{"compound": "amorphous Ga36Ge8Te56", "method": "ML-r2SCAN+rVV10", "remark": "a learned potential made the glass", "mass density (ρ) [g/cm3]": 5.36}
{"compound": "amorphous Mo77B23", "method": "ML-r2SCAN meta-GGA", "remark": "a learned potential made the glass", "mass density (ρ) [g/cm3]": 9.22}
{"compound": "amorphous Fe83Co7Zr5Ga5", "method": "ML-r2SCAN meta-GGA", "remark": "a learned potential made the glass", "mass density (ρ) [g/cm3]": 7.68}
{"compound": "SiGaON glass (25.2 at.% Si, 13 at.% Ga, 45.8 at.% O and 16.1 at.% N)", "method": "ML-r2SCAN+rVV10", "remark": "a learned potential made the glass", "mass density (ρ) [g/cm3]": 3.26}
{"compound": "tin indium niobium oxide glass (Sn0.54In0.38Nb0.08O1.85)", "method": "ML-r2SCAN+rVV10", "remark": "a learned potential made the glass", "mass density (ρ) [g/cm3]": 6.55}
{"compound": "silicon barium oxide glass (Si0.87Ba0.13O1.87)", "method": "ML-r2SCAN+rVV10", "remark": "a learned potential made the glass", "mass density (ρ) [g/cm3]": 2.76}
{"compound": "amorphous Pd94Zn6 oxide", "method": "ML-r2SCAN+rVV10", "remark": "a learned potential made the glass", "mass density (ρ) [g/cm3]": 6.08}
{"compound": "Al-doped La2O3 glass (21 cation % Al)", "method": "ML-r2SCAN+rVV10", "remark": "a learned potential made the glass", "mass density (ρ) [g/cm3]": 5.78}
{"compound": "Ge-Si-Te glass (8 at.% Si and 5 at.% Te, balance Ge)", "method": "ML-r2SCAN+rVV10", "remark": "a learned potential made the glass", "mass density (ρ) [g/cm3]": 5.18}
{"compound": "tin hafnium aluminum indium oxide glass (Sn0.66Hf0.15Al0.12In0.07O1.905)", "method": "ML-r2SCAN+rVV10", "remark": "a learned potential made the glass", "mass density (ρ) [g/cm3]": 6.77}
{"compound": "amorphous Pb66S34 oxide", "method": "ML-r2SCAN+rVV10", "remark": "a learned potential made the glass", "mass density (ρ) [g/cm3]": 6.63}
{"compound": "amorphous Si51B26Ba23 oxide", "method": "ML-r2SCAN+rVV10", "remark": "a learned potential made the glass", "mass density (ρ) [g/cm3]": 3.19}
{"compound": "amorphous Al58Zr25Hf17 oxide", "method": "ML-r2SCAN+rVV10", "remark": "a learned potential made the glass", "mass density (ρ) [g/cm3]": 5.14}
{"compound": "amorphous P21Ga20Se59", "method": "ML-r2SCAN+rVV10", "remark": "a learned potential made the glass", "mass density (ρ) [g/cm3]": 4.12}
{"compound": "Ge-Se-Fe glass (36 at.% Se and 25 at.% Fe, balance Ge)", "method": "ML-r2SCAN+rVV10", "remark": "a learned potential made the glass", "mass density (ρ) [g/cm3]": 5.28}
{"compound": "Ge-Si glass (32 at.% Si, balance Ge)", "method": "ML-r2SCAN meta-GGA", "remark": "a learned potential made the glass", "mass density (ρ) [g/cm3]": 4.74}